Calculated results with some random noise added

approximate r2SCAN run on WSe2 (P63/mmc), Ge migration by the interstitial mechanism, bulk 2H, charge 0, unpaired electrons: 2 (remark: r2SCAN's barrier changed by -0.14 eV from the smaller supercell to the larger, so it may not be converged in the cell's size; If the spin changes on the way, to 0 unpaired electrons, the barrier in r2SCAN could be as low as 0.63 eV; If the spin changes on the way, to 0 unpaired electrons, the barrier in HSE06 could be as low as 0.56 eV) finished: energy barrier for diffusion (excluding formation) (within the (0 0 1) plane) = 0.97 eV